Surrogate-model predictions for real and hypothetical materials (not simulated directly).

Crystal	Space group	System	Theory	Remark	E(+/0) - E_VBM [eV]
Sr3SnMo2S8	R3m	H_{i} defect	ML-r²SCAN+rVV10 with HSE06 band edges	further charges may be stable	0.96
IrAsP	P21/c	P_{Ir} defect	ML-DD-RSH-CAM	further charges may be stable	0.25
K2Au2SnS4	P-1	Ni_{Sn} defect	ML-r²SCAN+rVV10 with HSE06 band edges	further charges may be stable	0.33
Ba4PtTi2O10	Cmce	H_{i} defect	ML-r²SCAN with HSE06 band edges	further charges may be stable	2.61
CdAlSbTe	Pmm2	Sb_{Te} defect	ML-r²SCAN+rVV10 with HSE06 band edges	further charges may be stable	0.01
NaErS2	R-3m	Na_{i} defect	ML-r²SCAN with HSE06 band edges	further charges may be stable; 4f levels left out	3.17
La4Sn3Te12	P1	Sn vacancy	ML-r²SCAN with HSE06 band edges	further charges may be stable	0.30
SrH2P2O7	C2/c	V_{H} defect	ML-r²SCAN with HSE06 band edges	further charges may be stable	0.85
Lu3Ga5O12	Ia-3d	Ti on Ga's site	ML-HSE	further charges may be stable	4.29
BiAsSe4	I-4	V_{Se} defect	ML-HSE	further charges may be stable	0.50
MoS2 (molybdenum disulfide)	R3m	Co_{Mo} defect	ML-HSE	further charges may be stable	0.01
InSe (indium monoselenide)	R3m	Br_{Se} defect	ML-HSE	further charges may be stable	1.18
Ca3Si8P14	P21/c	N_{P} defect	ML-r²SCAN with HSE06 band edges	further charges may be stable	0.01
AgInSe2 (silver indium selenide)	I-42d	Sr_{Ag} defect	ML-r²SCAN+rVV10 with HSE06 band edges	further charges may be stable	0.90
BaZrO3 (barium zirconate)	I4/mcm	Pm_{Ba} defect	ML-r²SCAN with HSE06 band edges	further charges may be stable; 4f levels left out	4.67
CaY2O4	Fd-3m	Y vacancy	ML-r²SCAN with HSE06 band edges	further charges may be stable	1.04
mullite-type Bi2Al4O9	-	Si_{Al} defect	ML-r²SCAN with HSE06 band edges	further charges may be stable	3.68
InGaO3	P63/mmc	F on O's site	ML-r²SCAN with HSE06 band edges	further charges may be stable	3.27
Sc4Ta3NbO16	R3m	Sc_{i} defect	ML-r²SCAN with HSE06 band edges	further charges may be stable	4.12
SrTe2	I4/mcm	Br_{Te} defect	ML-HSE	further charges may be stable	0.01
AuAl5S8	P-3m1	V_{Au} defect	ML-HSE	further charges may be stable	0.07
RbAlGeO4	Pna21	Cl_{O} defect	ML-r²SCAN with HSE06 band edges	further charges may be stable	4.11
ZrSb2O7	C2/c	Zr on O's site	ML-DD-RSH-CAM	further charges may be stable	4.29
RbPHS3	C2/m	H_{i} defect	ML-HSE	further charges may be stable	1.76
TiS2 (titanium disulfide)	Cmce	F_{S} defect	ML-r²SCAN with HSE06 band edges	further charges may be stable	0.63
Ba2Sc7In3O17	Cm	Sc_{In} defect	ML-HSE	further charges may be stable	0.54
NaLiBe2GaCuS5	Pm	I_{S} defect	ML-HSE	further charges may be stable	2.01
In2AsP	P-4m2	S_{P} defect	ML-HSE	further charges may be stable	0.89
Ba2SeS	R-3m	La_{Ba} defect	ML-HSE	further charges may be stable	2.89
PtN2S2	C2/m	H_{i} defect	ML-DD-RSH-CAM	further charges may be stable	1.69
BeSO4·4H2O	I-4c2	S on Be's site	ML-r²SCAN with HSE06 band edges	further charges may be stable	3.59
GeSe2 (germanium diselenide)	P21/c	Sb_{Ge} defect	ML-r²SCAN+rVV10 with HSE06 band edges	further charges may be stable	1.12